Output of a DFT surrogate (not calculations).

Formula, Symmetry, Case, Theory, Result
Ra₂Ni₁₄S₃₃, No. 225, -, ML-DFT (r2SCAN), predicted energy band gap 0.0 eV
La-terminated La₂SiO₅ (010) with a La (111) overlayer, -, -, ML-r2SCAN+rVV10 with HSE06 band edges, n-type SBH 1.4 eV
NbY₃ (022̄1) surface, No. 166, -, ML-DFT (r2SCAN), WF 3.1 eV
SnGeBiO₄, No. 7, "V_Bi⁰ center, Bi-rich", ML-DFT (r2SCAN), defect formation enthalpy ΔHf 0.8 eV